Surrogate-model predictions:

formula & symmetry & theory & static permittivity \\
\hline
InGa$_2$AlO$_6$ & Pbcn, No. 60 & ML-r²SCAN and HSE06 & 11.2 \\
AcZrTaO$_6$ & P312, No. 149 & ML-PBE0 & 21.7 \\
LiCa$_2$TaN$_3$F & Amm2, No. 38 & ML-r2SCAN meta-GGA & 25.2 \\
Ga12SbP11 & Cm & ML-r²SCAN and r²SCAN+rVV10 & 11.9 \\
Rb$_5$CoCu$_5$Mo$_6$O$_{26}$ & C2/m, No. 12 & ML-r2SCAN meta-GGA & 8.9 \\
Ba7SrTi8O24 & I4mm & ML-r²SCAN+U and HSE06 & 89 \\
Sr$_6$Sn$_9$Sb$_2$Ir$_2$S$_{26}$ & Cm, No. 8 & ML-HSE06 hybrid DFT & 21.2 \\
As2OSe2 & C2/m & ML-r²SCAN and r²SCAN+rVV10 & 59.5 \\
CaSb$_6$O$_4$(PO$_4$)$_4$ & P$\bar{1}$, No. 2 & ML-r2SCAN meta-GGA & 17.0 \\
Zn(AlF$_4$)F & C2/c, No. 15 & ML-r²SCAN+U and HSE06 & 6.7 \\
Fe$_2$Ti$_3$P$_6$O$_{24}$Te & P1, No. 1 & ML-r²SCAN+U and PBEsol+U & 12.8 \\
TlIn$_3$Br$_4$ & Cmmm, No. 65 & ML-r²SCAN and r²SCAN+rVV10 & 26.3 \\
Gd$_4$Ga$_2$Te$_9$ & P2$_1$/c, No. 14 & ML-r²SCAN and HSE06 & 17.7 \\
InYO$_3$ & C2/m, No. 12 & ML-r2SCAN meta-GGA & 12.0 \\
Nb$_2$O$_2$(SeO$_4$) & C2/c, No. 15 & ML-r2SCAN meta-GGA & 33.5 \\
Na$_2$InGaS$_4$ & I$\bar{4}$, No. 82 & ML-r²SCANh & 7.6 \\
Sr$_4$PdTi$_3$O$_{12}$ & P$\bar{1}$, No. 2 & ML-r2SCAN meta-GGA & 131 \\
B$_2$CSe & I$\bar{4}$2d, No. 122 & ML-r2SCAN meta-GGA & 10.0 \\
GaBO$_3$ & Imma, No. 74 & ML-r2SCAN meta-GGA & 10.3 \\
Mg6WO8 & Cmmm & ML-r2SCAN meta-GGA & 11.3 \\
As$_3$O$_7$F & Cm, No. 8 & ML-r2SCAN meta-GGA & 9.9 \\
BaYPbBrF$_6$ & P2$_1$/c, No. 14 & ML-r2SCAN meta-GGA & 15.4 \\
CsAgSiF$_6$ & Pbam, No. 55 & ML-r2SCAN meta-GGA & 6.39 \\
Ag$_2$GaAlO$_4$ & P2/m, No. 10 & ML-HSEsol & 9.7 \\